These calculated values have been blurred a little, so none is exact

formula	space group	system	theory	remark	result
monoclinic HfO2	P21/c	Ti on Hf's site next to Zr on Hf's site	approximate hybrid DFT (HSE06)	-	binding energy E$_{b}$ (isolated defects minus complex) for Ti$_{Hf}^{0}$ + Zr$_{Hf}^{0}$ ⇌ (Ti$_{Hf}$–Zr$_{Hf}$)$^{0}$ 0.24 eV
alpha-Al$_{2}$O$_{3}$	-	carbon-copper pair (C$_{O}$–Cu$_{i}$)	approximate hybrid DFT (HSE06)	the host may rearrange around C_O–Cu_i(+3); a level of C_O–Cu_i may be missing	(3+/+) level's depth below the conduction band minimum 5.75 eV